Machine-learning estimates, not calculations

R-3m RbDyO2(0001) on I4/mmm Ba2ZrS4(001) by ML-r2SCAN+rVV10 => work of separation (WoS) 0.29 J/m^2
rhombohedral B$_{6}$P(01$\bar{1}$2)/hexagonal LiO(0001) junction by ML-r2SCAN+rVV10 => work of separation (WoS) 1.38 J/m^2
cubic LaRu$_{2}$(110)/tetragonal Zr$_{3}$Si(110) junction by ML-r2SCAN+rVV10 => work of separation (WoS) 4.34 J/m^2
cubic K$_{2}$SiF$_{6}$(110)/cubic NaCl(110) junction by ML-r2SCAN+rVV10 => work of separation (WoS) 0.43 J/m^2
La(111) coating on B-terminated rhenium diboride-type ReB$_{2}$(0001) by ML-r2SCAN+rVV10 (remark: this method has passed no lab check, and failed one on pairs that react) => interfacial cleavage energy 3.51 J/m^2
tetragonal Ta$_{3}$B$_{2}$(100)/cubic MgAg(110) junction by ML-r2SCAN+rVV10 => work of separation (WoS) 2.74 J/m^2
Fe(110) coating on antifluorite-type Na$_{2}$O(111) by ML-r2SCAN+rVV10 (remark: this method failed a lab check: a work of adhesion's change between two substrates) => interfacial cleavage energy 0.58 J/m^2
Fm-3m Cs2PtCl6(100) on Pnna GeAsSe(001) by ML-r2SCAN+rVV10 => work of separation (WoS) 0.16 J/m^2
tetragonal TaAs(001)/tetragonal Ir$_{3}$Si(110) junction by ML-r2SCAN+rVV10 => work of separation (WoS) 6.21 J/m^2
trigonal Ti$_{6}$O(10$\bar{1}$0)/tetragonal VNi$_{3}$(001) junction by ML-r2SCAN+rVV10 => work of separation (WoS) 4.9 J/m^2
face-centered cubic Pd(111)/tetragonal Ba$_{2}$TiSi$_{2}$O$_{8}$(100) junction by ML-r2SCAN+rVV10 (remark: this method failed a lab check: work of separation) => work of separation (WoS) 0.86 J/m^2
Y(0001) coating on N-terminated TaN(0001) (tungsten carbide type) by ML-r2SCAN+rVV10 (remark: this method has passed no lab check, and failed one on pairs that react) => interfacial cleavage energy 6.45 J/m^2